Please note that all values here are machine-learned estimates of the indicated method's results, not actual calculations or measurements. Some random noise has been added.

When the Cl_Se substitutional defect with bismuth substituting for Se as its nearest neighbour in WSe2 monolayer (remark: all defects neutral) is treated with estimated HSE06, the defect-defect binding energy is about 1.2 eV.
System: a Li–vacancy defect pair (Li_Ge–V_O) in α-quartz germania; functional: estimated HSE06; binding energy (positive if they attract) (between neutral defects): 5.7 eV.
In this work, the binding energy (positive if they attract) (between neutral defects) for the Liᵢ-C_{Si} associate in ZrSiO₄ (I4₁/amd) at the estimated HSE06 level is 2.1 eV.
Within the estimated HSE06 approximation, the pair binding energy (neutral charge states, negative if unbound) for the nearest-neighbour pair of scandium occupying one Te site and an adsorbed ruthenium atom in MoTe2 monolayer takes the value 1.89 eV.
We consider the first-neighbour pair formed by the molybdenum adatom and oxygen substituting for Se in MoSe2 monolayer, for which the estimated HSE06 pair binding energy (neutral charge states, negative if unbound) is about 1.34 eV.
In this work, the pair binding energy (energy of the isolated neutral defects minus that of the neutral pair) for an extra iron atom on the monolayer and one rhenium atom in place of a host Te atom in adjacent positions in the MoTe2 monolayer lattice at the estimated HSE06 level is 0.72 eV.
Applied to a S–Zn defect pair (S_N–Zn_i) in beta-silicon nitride, estimated HSE06 gives the binding energy (positive if they attract) (between neutral defects) as 0.5 eV.
Applied to the Cr_Ga–Crᵢ complex in CuAu-I ordered InGaAs₂ (#115, an ordered alloy), estimated HSE06 gives the pair binding energy for neutral defects (positive if bound) as 1.7 eV.
The binding energy (positive if they attract) (between neutral defects) obtained with estimated HSE06 for a palladium-for-hafnium substitution neighboring aluminum in an interstitial position in ordered Hf0.5Zr0.5O2 (Pc, ordered alloy) is 7.22 eV.
According to estimated HSE06, the binding energy (positive if they attract) (between neutral defects) for the Se_S-Nb_Zn associate in zinc blende SZn equals 0.8 eV.
For the pairing energy for neutral defects (> 0 is attractive) of a Sb-on-Si substitution adjacent to a F interstitial in hafnon (HfSiO4), estimated HSE06 yields 6.2 eV.
As for a single scandium adatom adjacent to antimony at a site normally held by S in WS2 monolayer, the neutral complex binding energy with estimated HSE06 comes out at 1.68 eV.
Estimated HSE06 predicts the binding energy (positive if they attract) (between neutral defects) for the (Li$_{\mathrm{i}}$ + Si$_{\mathrm{Ti}}$) complex in antiferrodistortive TiSrO$_3$ to be 0.6 eV.
For reference, the estimated HSE06 binding energy of the complex (isolated defects minus complex) for neutral pair from neutral constituents for a vacancy of Se next to interstitial Ag in zinc-blende ZnSe (F-43m) is 2.9 eV.
[estimated HSE06] The binding energy (positive if they attract) (between neutral defects) for a complex of oxygen-site antimony and oxygen-site hydrogen in zircon-type HfSiO₄ is about 0.44 eV.
